Surrogate-model predictions for materials that may not exist (not simulated directly)

ML-r2SCAN+rVV10 run on non-crystalline Ge25Te62Se13 (remark: a learned potential made the glass) finished: formation energy E_f = 0.03 eV atom⁻¹
ML-r²SCAN run on K4ZrPd2F14 in No. 15 finished: static relative permittivity = 7.2
ML-r2SCAN+rVV10 run on (2 0 -1) Ca2RhSn2 surface in No. 12 finished: WF = 2.89 eV
ML-r2SCAN+rVV10 run on MgPb4 in P-3m1, (0001) surface finished: surface formation energy = 0.42 J/m2